Estimates, from a fitted model

Each compound, then its ML-estimated C33 [GPa]
NdFeCo3B0.99O0.01 (#191) | 250
K2P | 41
copper titanate | 180
germanium monoxide | 58